crystal	space group	theory	static dielectric constant
monoclinic strontium orthostannate	No. 14	ML-r2SCAN	13.8
monoclinic NbVO4	No. 14	ML-r²SCAN+U and HSE06	63.7
perovskite holmium scandate	-	ML-r2SCAN	27.2
rhombohedral RbPt2S3	No. 166	ML-r2SCAN	10.1